Crystal & Space group & Theory & Remark & Result \\
\hline
melt-quenched amorphous Hf0.69Zn0.31O1.381N0.206 & - & ML-r²SCAN+rVV10 & a learned potential made the glass & bond length averaged over all bonds 2.091 Å \\
Ba6Cu3N5 (barium copper nitride) & P4_2mc, tetragonal & ML-r²SCAN shifted to the HSE06 gap & - & optical absorption edge at 1 μm⁻¹ (direct transitions only) 1.44 eV \\